Estimated by a model fitted to DFT

Q: What does ML-hybrid DFT (HSE06) give for the complex formed by As substituting for Zn and Fe at an interstitial site in zinc-blende ZnS (remark: shallow levels aren't counted)?
A: The acceptor ionization energy (−1/0) is 2.81 eV.

Task: estimate the estimated hybrid DFT (HSE06) result for the complex formed by F at an interstitial site and K at an interstitial site in alpha-quartz SiO2 (space group P3221) (remark: shallow levels aren't counted).
Answer: ε(−2/0) − Ev 7.41 eV